Task: estimate the ML-r2SCAN+rVV10 result for amorphous Mo75Hf13Nb12 oxide (remark: a learned potential made the glass).
Answer: ΔE_form -2.50 eV/atom

Q: What does an ML model of a dielectric-dependent hybrid+SOC give for a KTa0.75Nb0.25O3/LaGa0.75Sc0.25O3 heterostructure, strained to Ba0.5Sr0.5TiO3 (001) (remark: this method failed a lab check)?
A: The valence band step from LaGa0.75Sc0.25O3 to KTa0.75Nb0.25O3 is -0.06 eV.